Calculated results with some random noise added

crystal  symmetry  case  method  remark  result
α-GaN  -  nearest-neighbour pair of Zn at a site normally held by Ga and a single F interstitial  approximate HSE06  Zn_Ga–F_i(+1) can rearrange into a lower defect; Zn_Ga–F_i can rearrange into a lower defect; F_i can rearrange into a lower defect  binding energy of the complex formed via Zn_Ga(0) + F_i(+1) → Zn_Ga–F_i(+1) 0.98 eV
SiGe, ordered as zinc blende (the real alloy is random)  -  single Si vacancy and a vacancy left by a missing Si atom side by side  approximate HSE06  v_Si–v_Si(0) can rearrange into a lower defect; v_Si–v_Si can rearrange into a lower defect  binding energy (Fermi level at mid-gap) 0.88 eV
alpha-quartz SiO2  P3221  substitutional Zr on the Si sublattice next to an extra, interstitial F atom  approximate HSE06  Zr_Si–F_i can rearrange into a lower defect; F_i can rearrange into a lower defect  complex binding energy with E_F at the conduction band's bottom 1.03 eV
zinc-blende CdTe  -  vacancy on the cadmium site next to a vacancy on the cadmium site  approximate HSE06  v_Cd–v_Cd can rearrange into a lower defect  pair binding energy (v_Cd(-2) + v_Cd(-1) → v_Cd–v_Cd(-3)) 0.02 eV
h-BN  -  C on N's site next to Mg on B's site  approximate HSE06  C_N–Mg_B(-2) has rearranged away from the named sites  binding energy with the Fermi level at the conduction band's bottom 0.62 eV
rutile GeO2  -  F substituting for O beside As replacing a Ge atom  approximate HSE06  -  pair binding energy at total charge +2 -0.81 eV
zinc-blende GaP  -  Te_P substitutional defect as a nearest neighbour of the S_P substitutional defect  approximate HSE06  -  fixed-charge binding energy (q = +2) -0.67 eV
monoclinic ZrO2  -  La_Zr-Sr_Zr pair  approximate HSE06  -  pair binding energy for a Fermi level at the conduction band's bottom -0.37 eV